# Learned estimates of DFT results for known or invented materials

[ML-r²SCAN] Ca₂Ag₃Pt in Cm: reflectance at 633 nm = 57.3 %
[ML-r²SCAN] Rb₁₂Sc₃Pd₁₁O₂₆ in R3: E_coh = 4.21 eV per atom
[ML-r²SCAN] ScCu₄Pd₄ in I4/mmm: reflectance at 550 nm = 56.0 %
[ML-HSE] Ba₂NdSbO₆(112̄0) surface in R3̄, from the bulk band edges (remark: 4f levels left out): electron affinity = 0.97 eV
[ML-r²SCAN] Y5P4S in I4/m: Pugh's ductility index (B/G) = 1.39
[ML-r²SCAN] Cu2AgZn2Al2 in C2/m: ρλ = 10.6 ×10⁻¹⁶ Ω m²
[ML-r²SCAN] Y₂Ni₃RhSi₄ in P4̄m2: RMS Fermi velocity = 5.08 ×10⁵ m/s
[ML-r²SCAN] W₄BAs in P4/mcc: ε_2 at 3 eV excluding the intraband (Drude) term = 19.6
[ML-r²SCAN] Ba₂Bi₂O₂S₃ in C2/m: Poisson's coefficient ν = 0.270
[ML-r²SCAN] ZnAgO₂ in Cmmm: small-sphere absorption in water over the 400–700 nm range = 25.6 μm²/μm³
[ML-r²SCAN] MgZn₂Ta₆ in C2/m: universal anisotropy = 1.53
[ML-r²SCAN] NaThAgP₂ in P3m1: density = 6.10 g/cm³